These calculated values have been blurred a little, so none is exact.

The table lists the approximate HSE06 binding energy Eb (Fermi level at the conduction band minimum, energy released on pairing) for a Si–Si defect pair (Si_Zr–Si_Zr) in baddeleyite (zirconia) (remark: some electrons of Si_Zr–Si_Zr(-2) may be the host's own; some electrons of Si_Zr(-2) may be the host's own) as 0.35 eV.
Turning to a vacancy–Li defect pair (Vac_Zn–Li_Zn) in zinc selenide (remark: Li_Zn–v_Zn can rearrange into a lower defect), the approximate HSE06 binding energy Eb (Li_Zn¹⁻ + Vac_Zn²⁻ → (Li_Zn-Vac_Zn)³⁻, energy released on pairing) amounts to -0.9 eV.
In the case of a Cl–Cl defect pair (Cl_S–Cl_S) in 2H-tungsten disulfide (#194), the binding energy Eb (Cl_S⁰ + Cl_S¹⁺ → (Cl_S-Cl_S)¹⁺, energy released on pairing) from approximate HSE06 is about -0.25 eV.
Property: binding energy Eb (Fermi level at the conduction band minimum, energy released on pairing); system: a vacancy–Al defect pair (Vac_Zn–Al_Zn) in zinc telluride; approximate HSE06 value: about 0.67 eV.
Approximate HSE06 binding energy Eb (S_O⁰ + Na_i⁰ → (S_O-Na_i)⁰, energy released on pairing) for a Na–S defect pair (Na_i–S_O) in α-quartz silica (#154): 0.55 eV.
The table lists the approximate HSE06 binding energy Eb (Fermi level at the host's own trapped hole's level, energy released on pairing) for a H–Si defect pair (H_i–Si_Ga) in β-gallium oxide (#12) as -0.6 eV.
Based on approximate PBE0, the binding energy Eb (Mg_Hf²⁻ + Y_Hf¹⁻ → (Mg_Hf-Y_Hf)³⁻, energy released on pairing) for an Y–Mg defect pair (Y_Hf–Mg_Hf) in o-hafnium oxide (#29) is estimated at -0.7 eV.
For Li on Ga's site next to interstitial H in β-Ga2O3 (C2/m), the binding energy Eb (Fermi level at the conduction band minimum, energy released on pairing) at the approximate HSE06 level of theory is about 1.70 eV.
Checked the approximate r2SCAN binding energy Eb (Nb_Hf¹⁺ + Y_Hf¹⁻ → (Nb_Hf-Y_Hf)⁰, energy released on pairing) for an Y–Nb defect pair (Y_Hf–Nb_Hf) in monoclinic hafnium oxide (#14) and got 0.33 eV.
This section concerns a vacancy–Sn defect pair (Vac_O–Sn_Zn) in zinc oxide (remark: Sn_Zn–v_O(+4) may not be converged), whose binding energy Eb (Sn_Zn²⁺ + Vac_O²⁺ → (Sn_Zn-Vac_O)⁴⁺, energy released on pairing) in approximate PBE0 is -1.99 eV.
Estimated binding energy Eb (S_As¹⁺ + Vac_Ga³⁻ → (S_As-Vac_Ga)²⁻, energy released on pairing) for a vacancy–S defect pair (Vac_Ga–S_As) in CuAu-I ordered In0.5Ga0.5As (#115, alloy with ordered site occupancy) (remark: v_Ga can rearrange into a lower defect) (approximate HSE06): 0.96 eV.
With the approximate r2SCAN functional, the binding energy Eb (N_Si⁰ + Zn_Si¹⁻ → (N_Si-Zn_Si)¹⁻, energy released on pairing) for a Zn–N defect pair (Zn_Si–N_Si) in silicon works out to 2.15 eV.
The entry for a Ti–Si defect pair (Ti_Zr–Si_Zr) in monoclinic zirconia (#14) records the approximate HSE06 binding energy Eb (Fermi level in the middle of the gap, energy released on pairing) as about 0.73 eV.
